Properties predicted by machine learning for materials that may not exist.

When MgSrGaS₃ (C222₁) is calculated with ML-r2SCAN, the electronic contribution to the dielectric constant from r2SCAN is 5.08.

We ran ML-r²SCAN and r²SCAN+rVV10 on Bi2Cu2O5 (Pna21) and found that its ε∞ is 6.33.